| Compound | Space group | Method | Largest ω_LO among the polar modes [cm^-1] |
|---|---|---|---|
| RuOsS4 | #14 | ML-r2SCAN and HSE06 | 472 |
| AcWO4Cl | #1 | ML-r2SCAN+U and HSE06 | 1003 |
| Cs2Se2O7 | #15 | ML-r2SCAN meta-GGA | 969 |
| YCl3 (yttrium trichloride) | #176 | ML-r2SCAN+rVV10 and r2SCAN | 297 |
| BiBO3 | Cc | ML-r2SCAN meta-GGA | 1406 |
| Fr2CoO3 | #64 | ML-r2SCAN+U and HSE06 | 745 |
| CsVAs2S7 | C2 | ML-r2SCAN and HSE06 | 456 |
| Ac2CdSe4 | #227 | ML-r2SCAN and r2SCAN+rVV10 | 196 |
| Ca4Zr3PoSb6Au6 | #43 | ML-r2SCAN meta-GGA | 220 |
| PtGa2SiS6 | P21/c | ML-r2SCAN and r2SCAN+rVV10 | 554 |
| PuBr2F5 | #71 | ML-r2SCAN+rVV10 and r2SCAN | 579 |
| CsNa2BSeS2 | #59 | ML-r2SCAN and r2SCAN+rVV10 | 904 |